Estimated by a model fitted to DFT

| formula | functional | remark | work of separation [J/m²] |
|---|---|---|---|
| P63/mmc Ru2B3(10-12) on P42/mnm GeO2(100) | ML-r2SCAN+rVV10 | this method failed a lab check: work of separation | 1.64 |